ML-hybrid DFT (HSE06) predicts that CaFePO (space group P4/nmm) has a predicted E_gap of 0.08 eV.